## Si12H32PdF2N4O4 [P-1, no. 2]
ML-r2SCAN+rVV10 shifted to the HSE06 gap results
index of refraction n for 589 nm light: 1.65

## Rb3AlGe2O7 [P63/mmc]
ML-r2SCAN shifted to the HSE06 gap results
index of refraction n for 589 nm light: 1.69